# Output of a DFT surrogate (not first-principles results)

When the Ni(111)/Y2Si2O7(111) (thortveitite type) interface is calculated with ML-r2SCAN+rVV10 with HSE06 band edges, the n-type Schottky barrier height is 2.54 eV. We ran ML-DFT (r2SCAN) on AgAlSeS in Cc and found that its isotopically pure average lattice thermal conductivity at 300 K (r2SCAN, BTE) is 0.81 W/mK. When an amorphous SiO2–HfO2 dielectric stack incorporating a layer of Dy–Rb–O with cation fractions of 75% Dy and 25% Rb is calculated with ML-DFT (r2SCAN) (remark: a learned potential made the glass; this method failed a lab check; the HfO2 is largely crystalline), the Vth shift is -0.798 V. We ran an ML model of a dielectric-dependent hybrid + spin-orbit coupling on β-Al1.5In0.5O3/β-Al0.25In0.25B1.5O3 on β-Al0.5In0.25Ga1.25O3(001) (remark: this method failed a lab check) and found that its valence-band edge of the first layer above that of the second layer is -0.23 eV. We ran ML-r2SCAN+rVV10 on the single-layer Bi2Te3/Ru(10-10) interface and found that its ideal work of separation (unrelaxed) is 3.34 J m-2. We ran ML-r2SCAN+rVV10 on Cr6C3N (11-3) in C2/m and found that its work function φ is 4.42 eV. When a-Ge18Si24Te58 is calculated with ML-r2SCAN+rVV10 (remark: a learned potential made the glass), the modulus of elasticity in tension is 21.8 GPa. We ran ML-DFT (r2SCAN) on Mg3Si2TiN6 in C2/m and found that its modulus of rigidity is 186 GPa.